Estimated by a model fitted to DFT

## Mo5Si3(110) (I4/mcm)/RuB2(001) (Pmmn) stack
ML-predicted r2SCAN+rVV10 results
interface separation energy: 4.65 J/m²

## Fm-3m Au(100) on F-43m VFeSb(100)
ML-predicted r2SCAN+rVV10 results
remark: this method failed a lab check: work of separation
interface separation energy: 2.67 J/m²

## CoAl(100) (Pm-3m)/LaSeF(10-12) (P6_3/mmc) stack
ML-predicted r2SCAN+rVV10 results
remark: this method failed a lab check: work of separation
interface separation energy: 2.36 J/m²

## Fm-3m TiC(100) on R-3 CaPtF6(11-20)
ML-predicted r2SCAN+rVV10 results
remark: this method failed a lab check: work of separation
interface separation energy: 1.61 J/m²